Machine-learning estimates, not calculations

Calculations on CaHCl(001) covered by TmTl(100) with ML-r²SCAN+rVV10 (remark: this method failed a lab check: work of separation) yield a work of separation of 0.75 J/m².

Calculations on HoMg(110) covered by Pd(110) with ML-r²SCAN+rVV10 yield a work of separation of 4.49 J/m².

Calculations on Co2B(101) covered by Na(110) with ML-r²SCAN+rVV10 yield a work of separation of 1.61 J/m².

With ML-r²SCAN+rVV10, we obtain for F-43m InP(100) on Fm-3m LiF(100) a work of separation of 0.36 J/m².

Calculations on LiCoO2(0001) covered by AlF3(01-12) with ML-r²SCAN+rVV10 yield a work of separation of 0.67 J/m².

With ML-r²SCAN+rVV10, we obtain for InGaAs2(100) [zincblende (110)] covered by LaSe(100) (remark: this method failed a lab check: work of separation) a work of separation of 1.14 J/m².

Calculations on RuSi(100) covered by Ni(100) with ML-r²SCAN+rVV10 (remark: this method failed a lab check: work of separation) yield a work of separation of 4.35 J/m².

Calculations on P4/mmm FeNi(001) on I4/mmm SrGa4(112) with ML-r²SCAN+rVV10 yield a work of separation of 2.57 J/m².

With ML-r²SCAN+rVV10, we obtain for Cu2ZnSiTe4(110) covered by Fe(110) (remark: this method failed a lab check: work of separation) a work of separation of 1.21 J/m².

With ML-r²SCAN+rVV10, we obtain for V3B2(201) covered by Nb3S4(10-10) a work of separation of 2.45 J/m².

With ML-r²SCAN+rVV10, we obtain for hexagonal CdS(11-20) covered by ZrRu(100) (remark: this method failed a lab check: work of separation) a work of separation of 2.45 J/m².

With ML-r²SCAN+rVV10, we obtain for InSb(111)B covered by Pt(111) (remark: this method failed a lab check: work of separation) a work of separation of 2.33 J/m².

Calculations on F-43m BN(110) on P63/mmc CaIn2P2(0001) with ML-r²SCAN+rVV10 yield a work of separation of 1.01 J/m².

With ML-r²SCAN+rVV10, we obtain for La2TiO5(100) covered by Ir(110) (remark: this method failed a lab check: work of separation) a work of separation of 2.16 J/m².

With ML-r²SCAN+rVV10, we obtain for ZrC(100) covered by YbIn(110) a work of separation of 1.94 J/m².

Calculations on PdCu3(110) covered by TiTc(110) with ML-r²SCAN+rVV10 yield a work of separation of 3.86 J/m².

Calculations on monoclinic Al2O3(100) covered by TaB(111) with ML-r²SCAN+rVV10 (remark: this method failed a lab check: work of separation) yield a work of separation of 1.2 J/m².

With ML-r²SCAN+rVV10, we obtain for the Ru(0001)/W-terminated W2B(001) (CuAl2 type) interface (remark: this method has passed no lab check, and failed one on pairs that react) a work of separation of 6.23 J/m².

Calculations on Dy(10-10) covered by Ta2AlC(0001) with ML-r²SCAN+rVV10 yield a work of separation of 3.27 J/m².

Calculations on NaBiO3(0001) covered by LaPt2(111) with ML-r²SCAN+rVV10 (remark: this method failed a lab check: work of separation) yield a work of separation of 3.45 J/m².

Calculations on MnS(100) covered by Ti2InN(0001) with ML-r²SCAN+rVV10 (remark: this method failed a lab check: work of separation) yield a work of separation of 2.7 J/m².

Calculations on BaBr2(100) covered by RbCaF3(100) with ML-r²SCAN+rVV10 yield a work of separation of 0.43 J/m².

With ML-r²SCAN+rVV10, we obtain for YZn(100) covered by SrMg(111) a work of separation of 1.83 J/m².

With ML-r²SCAN+rVV10, we obtain for BeTe(100) covered by Zr3Te(100) (remark: this method failed a lab check: work of separation) a work of separation of 2 J/m².

With ML-r²SCAN+rVV10, we obtain for the Cd(0001)/CeO2(110) (fluorite type) interface (remark: this method failed a lab check: a work of adhesion's change between two substrates) a work of separation of 0.91 J/m².

With ML-r²SCAN+rVV10, we obtain for Y(0001) on Li2O(110) (antifluorite structure) (remark: this method failed a lab check: a work of adhesion's change between two substrates) a work of separation of 1.46 J/m².

With ML-r²SCAN+rVV10, we obtain for F-43m BP(110) on Immm RbO(001) a work of separation of 0.41 J/m².

With ML-r²SCAN+rVV10, we obtain for As2Se3(010) covered by cubic CsPbBr3(110) a work of separation of 0.25 J/m².

Calculations on TlInS2(0001) covered by bcc W(111) with ML-r²SCAN+rVV10 (remark: this method failed a lab check: work of separation) yield a work of separation of 0.9 J/m².

Calculations on WSi2(101) covered by FeNi3(111) with ML-r²SCAN+rVV10 yield a work of separation of 4.39 J/m².

With ML-r²SCAN+rVV10, we obtain for V3Sb(100) covered by W2C(111) a work of separation of 4.83 J/m².

With ML-r²SCAN+rVV10, we obtain for NaBr(100) covered by ThGe(100) (remark: this method failed a lab check: work of separation) a work of separation of 0.82 J/m².